Approximate values: calculated results with some random noise added.

Property: band offset shift (AlAs − GaAs); system: the chlorine interstitial at the interface between AlAs and the GaAs(001) substrate (1.56×10¹⁴/cm²); approximate hybrid DFT (HSE06) value: 0.1 eV.
We report the approximate DFT (r2SCAN) association energy for O_F′ + Y_Ca′ -> (O_F–Y_Ca)′′ (positive = bound) for a substitutional O impurity at the F site complexed with a substitutional Y impurity at the Ca site in cubic CaF₂ (remark: the host may rearrange around O_F–Y_Ca(-2); the host may rearrange around Y_Ca(-1)) as 0.5 eV.
The approximate r2SCAN (Ansatz, on a learned potential's structure, grain ang: 15, mesh ang: 32, relaxed ang: 10) number for the grain boundary segregation energy per defect of the W Σ3(111) GB, configuration 2, with a tight-site vacancy is about -4.5 eV.
Note on vanadium migration by the vacancy mechanism in Ag (Fm-3m, fcc, on Ag's site, paired with a vacancy of Ag): 3D migration barrier with approximate DFT (r2SCAN) is 0.83 eV.
For Al on Zn's site next to interstitial H in zinc-blende ZnS (F-43m), the metastable transition level ε(+1/0) measured from the VBM at the approximate DFT (r2SCAN) level of theory is 0.6 eV.
Note that the approximate r2SCAN+rVV10 with HSE06 band edges ΔEc (SrO relative to Sc₂S₃) for the cubic strontium oxide (100)/orthorhombic scandium(III) sulfide (001) interface is 1.6 eV.
As for a substitutional Al impurity at the Hf site complexed with a substitutional Sr impurity at the Hf site in HfZrO₄ (Pc, ordered mixed crystal), the association energy for Al_Hf′ + Sr_Hf′′ -> (Al_Hf–Sr_Hf)′′′ (positive = bound) with approximate DFT (r2SCAN) comes out at 0.18 eV.
Approximate PBE0 | a substitutional F impurity at the O site complexed with a substitutional Zn impurity at the Ga site in beta-Ga₂O₃ (C2/m) | association energy for F_O• + Zn_Ga× -> (F_O–Zn_Ga)• (positive = bound) | about 0.70 eV
The short answer is that the approximate r2SCAN (VASP, relaxed, k points: 4, spin orbit: False) n-SBH change for Sb-doped a-Co₀.₅₀Si₀.₅₀/Si contact sample 2 (dopant on Si site 4, layer 2, coordination: 1 Co + 4 Si) is -0.15 eV.
Modelling a substitutional Al impurity at the Ga site complexed with interstitial H in InGaZnO₄ (P2/m, ordered mixed crystal) with approximate hybrid DFT (HSE06), one finds that the association energy for neutral pair from neutral constituents (positive = bound) is about 0.03 eV.
Checked the approximate HSE06 with spin–orbit coupling ΔEv (In₀.₆₈₇₅Ga₀.₃₁₂₅Sb relative to In₀.₈₁₂₅Ga₀.₁₈₇₅Sb) for the Ga₀.₃₁₂₅In₀.₆₈₇₅Sb/Ga₀.₁₈₇₅In₀.₈₁₂₅Sb heterojunction, pseudomorphic on InSb(001) (remark: a layer has next to no gap) and got -0.18 eV.
Our approximate hybrid DFT (HSE06) estimate of the 3D migration barrier for Mg hopping between interstitial positions in ordered zinc-blende SiGe (doubly positive) is about 1.11 eV.
Question: For Ag hopping between interstitial positions in rutile GeO₂ (doubly positive, unpaired electrons: 1), what is the upper bound for the barrier height of long-range 3-D migration in approximate DFT (r2SCAN)? Answer: about 2.15 eV.
